Machine-learning estimates, not calculations

Fd-3m LaRu2(110) on F-43m ErAuSn(110) / ML-estimated r2SCAN+rVV10 (remark: this method failed a lab check: work of separation) / work of separation: 2.96 J/m2
PdGe(011) (Pnma)/PbO(100) (Pbcm) / ML-estimated r2SCAN+rVV10 (remark: this method failed a lab check: work of separation) / work of separation: 0.47 J/m2